Predictions of a model fitted to DFT for known or invented materials.

Task: estimate the ML-r2SCAN+rVV10 result for a (111)-oriented surface of BaSeS₂ (P4̄2₁m, no. 113).
Answer: surface energy 0.56 J/m²

Task: estimate the ML-r2SCAN result for a (211)-oriented surface of Zn₂Sn₄Y (I4/mmm, no. 139).
Answer: surface energy 0.56 J/m²

Q: What does ML-r2SCAN+rVV10 give for a (110)-oriented surface of I₂As₃Se (C2/m, no. 12)?
A: The surface energy is 0.22 J/m².

Q: What does ML-r2SCAN give for the (0001) surface of TlRaIO6 (P312)?
A: The surface energy is 0.67 J/m².

Q: What does ML-r2SCAN give for a (112̄0)-oriented surface of HgBa₃Te₂S₃ (P6₃/m, no. 176)?
A: The surface energy is 0.34 J/m².

Task: estimate the ML-r2SCAN result for a (101)-oriented surface of SnGaZnAs₃ (P222₁, no. 17).
Answer: surface energy 0.72 J/m²

Task: estimate the ML-r2SCAN result for the (010) surface of W2FePd (Pmm2).
Answer: surface energy 2.52 J/m²

Q: What does ML-r2SCAN give for the (133) surface of HfTa3Ga2 (Fmm2)?
A: The surface energy is 2.52 J/m².

Task: estimate the ML-r2SCAN result for a (100)-oriented surface of AmBa₂NaO₆ (Fm3̄m, no. 225).
Answer: surface energy 0.77 J/m²

Q: What does ML-r2SCAN+U give for the (0001) surface of PbNiTeO6 (P-31c)?
A: The surface energy is 1.02 J/m².

Task: estimate the ML-r2SCAN result for a (110)-oriented surface of Mo₅Ni₆Zn₉O₂₅ (Pc, no. 7).
Answer: surface energy 1.20 J/m²

Task: estimate the ML-r2SCAN+rVV10 result for the (010) surface of LiCaP (Pnma).
Answer: surface energy 1.09 J/m²

Q: What does ML-r2SCAN give for a (0001)-oriented surface of Cu₂CTe (P6₃/mmc, no. 194)?
A: The surface energy is 0.15 J/m².

Task: estimate the ML-r2SCAN+rVV10 result for the (110) surface of AgAl4Te7 (Pmn21).
Answer: surface energy 0.33 J/m²

Task: estimate the ML-r2SCAN result for the (3-2-12) surface of CdSnF6 (R-3).
Answer: surface energy 0.49 J/m²

Q: What does ML-r2SCAN give for a (100)-oriented surface of Sn₂Hf₆O (P4/mnc, no. 128)?
A: The surface energy is 1.60 J/m².

Task: estimate the ML-r2SCAN result for a (001)-oriented surface of MoSn₂O₇ (P2₁/c, no. 14).
Answer: surface energy 0.78 J/m²

Task: estimate the ML-r2SCAN result for a (21̄1̄3)-oriented surface of AlMgLiF₆ (P3̄1c, no. 163).
Answer: surface energy 0.82 J/m²

Task: estimate the ML-r2SCAN result for a (011̄3)-oriented surface of Zn₂YNaS₄ (P3̄m1, no. 164).
Answer: surface energy 0.55 J/m²

Task: estimate the ML-r2SCAN result for the (105) surface of Ir9Bi (P4/mmm).
Answer: surface energy 1.61 J/m²

Task: estimate the ML-r2SCAN result for a (011̄)-oriented surface of AlTa₃Sc₂N₈ (P1̄, no. 2).
Answer: surface energy 1.37 J/m²

Q: What does ML-r2SCAN+U give for the (102) surface of TlAgCoBr4 (I-4)?
A: The surface energy is 0.14 J/m².

Task: estimate the ML-r2SCAN result for a (100)-oriented surface of Ta₈GaLu₇O₃₂ (C2, no. 5).
Answer: surface energy 1.37 J/m²

Task: estimate the ML-r2SCAN result for a (011)-oriented surface of Fe₂TaGe₄ (Immm, no. 71).
Answer: surface energy 1.16 J/m²